crystal & method & remark & mean bond length [Å] \\
\hline
55Lu2O3-24.8TiO2-20.2ZrO2 glass (mol%) & ML-r2SCAN+rVV10 & a learned potential made the glass & 2.181 \\
Sb24As34S42 glass & ML-r2SCAN+rVV10 & a learned potential made the glass & 2.471 \\
glassy Al50Cu46Nb4 & ML-r2SCAN meta-GGA & a learned potential made the glass & 2.662 \\
amorphous Si68N25Y7 oxynitride with 20% N & ML-r2SCAN+rVV10 & a learned potential made the glass & 1.750 \\
amorphous Ge48As18Te21Se13 & ML-r2SCAN+rVV10 & a learned potential made the glass & 2.551 \\
Zr4Se52S44 glass & ML-r2SCAN+rVV10 & a learned potential made the glass & 2.271 \\
amorphous Al70Si18P12 oxide & ML-r2SCAN+rVV10 & a learned potential made the glass & 1.740 \\
44.4Ta2O5-40.7Al2O3-14.8ZrO2 glass (mol%) & ML-r2SCAN+rVV10 & a learned potential made the glass & 1.920 \\
Si0.83B0.17O0.288N1.084 glass & ML-r2SCAN+rVV10 & a learned potential made the glass & 1.682 \\
Ge37Si16Se47 glass & ML-r2SCAN+rVV10 & a learned potential made the glass & 2.422 \\
63HfO2·16TeO2·11SiO2·10ZrO2 glass & ML-r2SCAN+rVV10 & a learned potential made the glass & 2.054 \\
Sb47Te8S35Se10 glass & ML-r2SCAN+rVV10 & a learned potential made the glass & 2.634 \\
amorphous Si48Sr39Al13 oxide & ML-r2SCAN+rVV10 & a learned potential made the glass & 2.145 \\
72.5TiO2-16.6HfO2-7.3SiO2-3.6Y2O3 glass (mol%) & ML-r2SCAN+rVV10 & a learned potential made the glass & 1.989 \\
B16C55H29 glass (density 2.886 g/cm³) & ML-r2SCAN+rVV10 & a learned potential made the glass & 1.555 \\
amorphous Sn49Mo27Zn16Ga8 oxide & ML-r2SCAN+rVV10 & a learned potential made the glass & 1.994 \\
amorphous Al60B35Se5 oxide & ML-r2SCAN+rVV10 & a learned potential made the glass & 1.694 \\
amorphous As42Si19Ge6Se33 & ML-r2SCAN+rVV10 & a learned potential made the glass & 2.403 \\
B0.5La0.34Bi0.16O1.11N0.26 glass & ML-r2SCAN+rVV10 & a learned potential made the glass & 2.149 \\
glassy W42Al23Ni22Mo13 & ML-r2SCAN meta-GGA & a learned potential made the glass & 2.756 \\
amorphous Al40Si36Y24 oxynitride with 13% N & ML-r2SCAN+rVV10 & a learned potential made the glass & 1.935 \\
Ag54As15S24Te7 glass & ML-r2SCAN+rVV10 & a learned potential made the glass & 2.694 \\
amorphous Ge32As38Sb8Te22 & ML-r2SCAN+rVV10 & a learned potential made the glass & 2.581 \\
66SiO2-22BaO-4.7Al2O3-7.3ZrO2 glass (mol%) & ML-r2SCAN+rVV10 & a learned potential made the glass & 2.071 \\